{"formula": "AgLa3O7Si", "sg": "P63, No. 173", "case": "P(Si), under the most favorable growth conditions for the defect", "xc": "ML-r2SCAN with HSE06 band edges", "remark": "further charges may be stable", "formation energy with Fermi level at valence band top (charge +1) [eV]": -2.08}
{"formula": "Se2W", "sg": "P63/mmc, No. 194", "case": "W(Se), under the most favorable growth conditions for the defect", "xc": "ML-r2SCAN+rVV10 with HSE06 band edges", "remark": "further charges may be stable", "formation energy with Fermi level at valence band top (charge +1) [eV]": 4.69}
{"formula": "Ba2O7Sr2", "sg": "P4/m, No. 83", "case": "O(i), under the most favorable growth conditions for the defect", "xc": "ML-r2SCAN with HSE06 band edges", "remark": "further charges may be stable", "formation energy with Fermi level at valence band top (charge +1) [eV]": 0.73}
{"formula": "ZnSnO3", "sg": "R-3", "case": "Al on Zn's site, in the growth that favours it most", "xc": "ML-r2SCAN with HSE06 band edges", "remark": "further charges may be stable", "formation energy with Fermi level at valence band top (charge +1) [eV]": -2.59}
{"formula": "Ba2Ga2MgP4", "sg": "C2/m, No. 12", "case": "Al(Mg), under the most favorable growth conditions for the defect", "xc": "ML-r2SCAN with HSE06 band edges", "remark": "further charges may be stable", "formation energy with Fermi level at valence band top (charge +1) [eV]": -0.02}
{"formula": "Rb2ScCuP2", "sg": "P-4m2", "case": "N on P's site, in the growth that favours it most", "xc": "ML-r2SCAN with HSE06 band edges", "remark": "further charges may be stable", "formation energy with Fermi level at valence band top (charge +1) [eV]": 1.78}
{"formula": "KCu2NbSe4", "sg": "Ama2", "case": "V on Nb's site, in the growth that favours it most", "xc": "ML-r2SCAN+rVV10 with HSE06 band edges", "remark": "further charges may be stable", "formation energy with Fermi level at valence band top (charge +1) [eV]": 0.23}
{"formula": "CaGa2S4", "sg": "Fddd", "case": "Si on Ga's site, in the growth that favours it most", "xc": "ML-r2SCAN with HSE06 band edges", "remark": "further charges may be stable", "formation energy with Fermi level at valence band top (charge +1) [eV]": -1.64}
{"formula": "ordered Ga0.25In0.75N", "sg": "Cm, No. 8", "case": "v(N), under the most favorable growth conditions for the defect", "xc": "ML-r2SCAN with HSE06 band edges", "remark": "further charges may be stable", "formation energy with Fermi level at valence band top (charge +1) [eV]": -0.52}
{"formula": "BFN2Sr2", "sg": "Pnma, No. 62", "case": "O(N), under the most favorable growth conditions for the defect", "xc": "ML-r2SCAN with HSE06 band edges", "remark": "further charges may be stable", "formation energy with Fermi level at valence band top (charge +1) [eV]": -1.75}
{"formula": "Fe4O15Sr6Y2", "sg": "C2, No. 5", "case": "Tb(Y), under the most favorable growth conditions for the defect", "xc": "ML-r2SCAN with HSE06 band edges", "remark": "further charges may be stable", "formation energy with Fermi level at valence band top (charge +1) [eV]": -0.45}
{"formula": "AlSiP3", "sg": "Pnma", "case": "interstitial H, in the growth that favours it most", "xc": "ML-r2SCAN with HSE06 band edges", "remark": "further charges may be stable", "formation energy with Fermi level at valence band top (charge +1) [eV]": 1.00}
{"formula": "HfNb3O6", "sg": "R-3", "case": "Cl on O's site, in the growth that favours it most", "xc": "ML-r2SCAN with HSE06 band edges", "remark": "further charges may be stable", "formation energy with Fermi level at valence band top (charge +1) [eV]": 0.85}
{"formula": "CaO2Zn", "sg": "Pnma, No. 62", "case": "Cl(O), under the most favorable growth conditions for the defect", "xc": "ML-r2SCAN with HSE06 band edges", "remark": "further charges may be stable", "formation energy with Fermi level at valence band top (charge +1) [eV]": -0.88}
{"formula": "OSr", "sg": "P63mc, No. 186", "case": "Tb(Sr), under the most favorable growth conditions for the defect", "xc": "ML-r2SCAN with HSE06 band edges", "remark": "further charges may be stable", "formation energy with Fermi level at valence band top (charge +1) [eV]": -3.17}
{"formula": "BiS3Sb", "sg": "R3m, No. 160", "case": "S(Sb), under the most favorable growth conditions for the defect", "xc": "ML-r2SCAN+rVV10 with HSE06 band edges", "remark": "further charges may be stable", "formation energy with Fermi level at valence band top (charge +1) [eV]": 0.73}
{"formula": "cubic CsK2Sb", "case": "v(Sb), under the most favorable growth conditions for the defect", "xc": "ML-r2SCAN+rVV10 with HSE06 band edges", "remark": "further charges may be stable", "formation energy with Fermi level at valence band top (charge +1) [eV]": -0.06}
{"formula": "As2SSe2", "sg": "C2/m, No. 12", "case": "Ta(As), under the most favorable growth conditions for the defect", "xc": "ML-r2SCAN+rVV10 with HSE06 band edges", "remark": "further charges may be stable", "formation energy with Fermi level at valence band top (charge +1) [eV]": 1.15}
{"formula": "CdIn4P4S", "sg": "R3m, No. 160", "case": "v(In), under the most favorable growth conditions for the defect", "xc": "ML-r2SCAN+rVV10 with HSE06 band edges", "remark": "further charges may be stable", "formation energy with Fermi level at valence band top (charge +1) [eV]": 2.21}
{"formula": "AlGaS4Sr", "sg": "P4/nbm, No. 125", "case": "C(S), under the most favorable growth conditions for the defect", "xc": "ML-r2SCAN with HSE06 band edges", "remark": "further charges may be stable", "formation energy with Fermi level at valence band top (charge +1) [eV]": 2.78}
{"formula": "Al2B2F2O6Sn", "sg": "I41/amd, No. 141", "case": "S(F), under the most favorable growth conditions for the defect", "xc": "ML-r2SCAN with HSE06 band edges", "remark": "further charges may be stable", "formation energy with Fermi level at valence band top (charge +1) [eV]": 2.06}
{"formula": "BeP10", "sg": "Cmc21, No. 36", "case": "S(P), under the most favorable growth conditions for the defect", "xc": "ML-r2SCAN with HSE06 band edges", "remark": "further charges may be stable", "formation energy with Fermi level at valence band top (charge +1) [eV]": 0.11}
{"formula": "Fe10O16Zn", "sg": "R3m, No. 160", "case": "v(Fe), under the most favorable growth conditions for the defect", "xc": "ML-r2SCAN with HSE06 band edges", "remark": "further charges may be stable", "formation energy with Fermi level at valence band top (charge +1) [eV]": 3.01}
{"formula": "ordered Al0.25In0.5Ga0.25P", "sg": "P21, No. 4", "case": "Si(In), under the most favorable growth conditions for the defect", "xc": "ML-r2SCAN with HSE06 band edges", "remark": "further charges may be stable", "formation energy with Fermi level at valence band top (charge +1) [eV]": -0.78}